Predictions of a model fitted to DFT (not simulated directly)

ML-DFT-HSE06 run on K4SnTe2Se2 (Pnma, orthorhombic) finished: predicted E_gap = 2.3 eV
ML-DFT-HSE06 run on Rb12Er2Si3Ge10Te22 (Pc, monoclinic) (remark: 4f levels left out) finished: predicted E_gap = 1.7 eV
ML-DFT-HSE06 run on EuYbI4 (P2/m) finished: predicted E_gap = 2.8 eV
ML-DFT-HSE06 run on FeV16Si7O56 (C2, monoclinic) finished: predicted E_gap = 2.0 eV